Machine-learning estimates, not calculations

[ML-HSE06] AlAs in F-43m, interstitial Sb with charge +1, zinc-blende: migration energy = 1.11 eV
[estimated HSE06] BAs in F-43m, substitutional Ag on the B sublattice diffusing with a B vacancy in the +1 charge state, zinc-blende: energy barrier for diffusion (excluding formation) = 3.39 eV
[surrogate r2SCAN] ZrO2 in P42/nmc, Zn_Zr with a neighbouring V_Zr with charge -6, tetragonal: migration barrier = 2.45 eV
[ML-estimated HSE06] alpha-quartz SiO2 in P3221, single Ga atom replacing Si with an interstitial H atom as its nearest neighbour (remark: shallow levels aren't counted): ε(0/-2) referenced to the valence band edge = 6.44 eV